Output of a DFT surrogate for real and hypothetical materials (not simulated directly)

When P4₂/mnm RuO₂(110) on a C2/m Ni₃Sn₄(001) substrate is calculated with ML-r²SCAN+rVV10 (remark: this method failed a lab check), the work of separation is 1.80 J/m².
When P4/mmm MnGa(110) on a P3̄m1 BaMg₂Sb₂(0001) substrate is calculated with ML-r²SCAN+rVV10 (remark: this method failed a lab check), the work of separation is 1.21 J/m².
We ran ML-r²SCAN+rVV10 on Fd3̄m C(100) on a F4̄3m GaN(110) substrate (remark: this method failed a lab check) and found that its work of separation is 3.90 J/m².
We ran ML-r²SCAN+rVV10 on R-3c Ga2O3(10-11) on Pca21 ZrO2(110) (remark: this method failed a lab check) and found that its work of separation is 2.35 J/m².
When Fm3̄m Ca(100) on a Fm3̄m Ir(110) substrate is calculated with ML-r²SCAN+rVV10 (remark: this method failed a lab check), the work of separation is 3.52 J/m².
We ran ML-r²SCAN+rVV10 on F-43m InSb(110) on P63/mmc MoSe2(0001) (remark: this method failed a lab check) and found that its work of separation is 0.23 J/m².
We ran ML-r²SCAN+rVV10 on Imma SiB₃(010) on a P4₂/m PdS(001) substrate (remark: this method failed a lab check) and found that its work of separation is 2.51 J/m².
We ran ML-r²SCAN+rVV10 on Fm3̄m CaF₂(110) on a P6₃/mmc InSe(0001) substrate (remark: this method failed a lab check) and found that its work of separation is 0.25 J/m².
When Fm3̄m Cu(100) on a F4̄3m InP(110) substrate is calculated with ML-r²SCAN+rVV10 (remark: this method failed a lab check), the work of separation is 1.82 J/m².
When R3m InSe(0001) on P-6m2 GaSe(0001) is calculated with ML-r²SCAN+rVV10 (remark: this method failed a lab check), the work of separation is 0.22 J/m².
When I4/mmm WSi₂(101) on a Cmcm CaSO₄(010) substrate is calculated with ML-r²SCAN+rVV10 (remark: this method failed a lab check), the work of separation is 0.30 J/m².
When I4/mmm Ba₃In₂O₆(001) on an Immm CsS(011) substrate is calculated with ML-r²SCAN+rVV10 (remark: this method failed a lab check), the work of separation is 0.35 J/m².